# Output of a DFT surrogate for possibly hypothetical materials (not calculations)

When MnBa2SO6 (space group Fm-3m) is calculated with ML-r²SCAN+U, the predicted VBM–CBM gap is 2.74 eV.

We ran ML-r2SCAN meta-GGA on PtRu2O6 (space group Cmmm) and found that its predicted VBM–CBM gap is 0.00 eV.